Estimates for ideal, clean interfaces

| Crystal | Functional | Remark | Interfacial work of separation [J m⁻²] |
|---|---|---|---|
| LaMg$_3$ (100)/GaAs (110) stack | ML-r2SCAN+rVV10 | this method failed a lab check: work of separation | 1.7 |
| CuSe$_2$ (010)/Cu$_6$Sn$_5$ (001) stack | ML-r2SCAN+rVV10 | - | 1 |
| P-6m2 NbN(10-10) on P63/mmc AlTi4N3(0001) | ML-r2SCAN+rVV10 | - | 5 |
| C2/m Nb2Se(100) on Pnma Fe3C(010) | ML-r2SCAN+rVV10 | - | 2.9 |
| HoTl (100)/BaSnO$_3$ (100) stack | ML-r2SCAN+rVV10 | this method failed a lab check: work of separation | 3.7 |
| Y$_3$Ge$_5$ (001)/RbGeI$_3$ (110) stack | ML-r2SCAN+rVV10 | this method failed a lab check: work of separation | 0.4 |
| P-3m1 Ge2Sb2Te5(0001) on P63/mmc Na3P(0001) | ML-r2SCAN+rVV10 | - | 0.5 |
| Pm-3m CuAu3(100) on P4/mbm Hf3Ge2(100) | ML-r2SCAN+rVV10 | - | 3.6 |
| TaN (10$\bar{1}$1) (P$\bar{6}$m2)/NdZn (100) stack | ML-r2SCAN+rVV10 | - | 3.2 |
| Cu$_3$Au (111)/MnP-type NiGe (011) | ML-r2SCAN+rVV10 | this method has passed no lab check, and failed one on pairs that react | 2.3 |
| Pm-3m NbRh3(110) on Pna21 MgGeN2(010) | ML-r2SCAN+rVV10 | this method failed a lab check: work of separation | 2.8 |
| CdUO$_4$ (010)/Ca$_2$GeO$_4$ (100) stack | ML-r2SCAN+rVV10 | - | 0.6 |